Rough figures, taken from calculations and perturbed at random.

For reference, the approximate r2SCAN lowest energy found relative to the nearest pair (charge 0, 4.76 Å apart) for In on Sn's site next to Sb on Sn's site in rutile SnO2 (P42/mnm) is 0.29 eV.
The entry for Ca on Ga's site next to Sn on Ga's site in wurtzite GaN (P63mc) records the approximate r2SCAN lowest energy found relative to the nearest pair (charge 0, 4.5 Å apart) as -0.1 eV.
For a substitutional gallium impurity at the aluminum site next to a substitutional gallium impurity at the aluminum site (Ga_Al–Ga_Al) in theta-alumina (C2/m), the lowest energy found relative to the nearest pair (charge 0, 4.17 Å apart) at the approximate r2SCAN level of theory is about 0.09 eV.
For the phosphorus–vacancy pair (P_Si–V_Si) in silicon (Si), we find the approximate r2SCAN lowest energy found relative to the nearest pair (charge +1, 4.52 Å apart) to be 0.62 eV.
System: Zn on Ga's site next to Zn on Ga's site in InGaZnO4 (P2/m, an ordered alloy); functional: approximate r2SCAN; lowest energy found relative to the nearest pair (charge -2, 4.61 Å apart): about -0.09 eV.
With the approximate r2SCAN functional, the lowest energy found relative to the nearest pair (charge +2, 3.68 Å apart) for a substitutional fluorine impurity at the oxygen site next to a substitutional zirconium impurity at the scandium site (F_O–Zr_Sc) in cubic scandium oxide works out to about -0.46 eV.
With the approximate r2SCAN functional, the lowest energy found relative to the nearest pair (charge +1, 3.74 Å apart) for Ge on Ga's site next to P on N's site in wurtzite GaN (P63mc) works out to 0.19 eV.
Density functional theory with approximate r2SCAN puts the lowest energy found relative to the nearest pair (charge -2, 4.0 Å apart) for a substitutional boron impurity at the silicon site next to antisite nitrogen on the oxygen sublattice (B_Si–N_O) in sinoite (disilicon dinitride oxide) at -0.73 eV.
The short answer is that the approximate r2SCAN lowest energy found relative to the nearest pair (charge +3, 5.08 Å apart) for a substitutional gallium impurity at the indium site next to a substitutional tungsten impurity at the indium site (Ga_In–W_In) in c-indium oxide is about 0.10 eV.
[approximate r2SCAN] The lowest energy found relative to the nearest pair (charge +2, 4.19 Å apart) for a substitutional fluorine impurity at the oxygen site next to a substitutional fluorine impurity at the oxygen site (F_O–F_O) in hafnium silicate (HfSiO4) (I41/amd) is 0.1 eV.
For a system consisting of a substitutional lanthanum impurity at the zirconium site next to a vacancy on the oxygen sublattice (La_Zr–V_O) in monoclinic zirconia, the approximate r2SCAN lowest energy found relative to the nearest pair (charge +1, 3.61 Å apart) is 0.50 eV.
With approximate r2SCAN, the lowest energy found relative to the nearest pair (charge +1, 3.73 Å apart) for O on N's site next to Sc on Ga's site in wurtzite GaN (P63mc) is about 0.48 eV.
For reference, the approximate r2SCAN lowest energy found relative to the nearest pair (charge +2, 3.81 Å apart) for a substitutional fluorine impurity at the oxygen site next to a substitutional fluorine impurity at the oxygen site (F_O–F_O) in α-tin monoxide is 0.2 eV.
We report the approximate r2SCAN lowest energy found relative to the nearest pair (charge -2, 4.37 Å apart) for Zr on Al's site next to a vacancy of Al in wurtzite AlN (P63mc) as about 0.84 eV.
With exchange and correlation described by approximate r2SCAN, the lowest energy found relative to the nearest pair (charge +2, 4.52 Å apart) for substitutional bismuth next to substitutional antimony (Bi_Si–Sb_Si) in silicon (Si) is about -0.30 eV.
The lowest energy found relative to the nearest pair (charge -2, 4.33 Å apart) for a substitutional magnesium impurity at the aluminum site next to a substitutional nitrogen impurity at the oxygen site (Mg_Al–N_O) in α-alumina (remark: Mg_Al–N_O(-2) is lower with its parts further apart), according to approximate r2SCAN, is about -0.55 eV.
For the lowest energy found relative to the nearest pair (charge -1, 4.7 Å apart) for a substitutional carbon impurity at the arsenic site next to a substitutional indium impurity at the gallium site (C_As–In_Ga) in gallium arsenide (GaAs), the approximate r2SCAN value is about 0.1 eV.
The short answer is that the approximate r2SCAN lowest energy found relative to the nearest pair (charge 0, 3.87 Å apart) for a substitutional magnesium impurity at the titanium site next to a vacancy on the oxygen sublattice (Mg_Ti–V_O) in anatase (titanium dioxide) is about 0.36 eV.
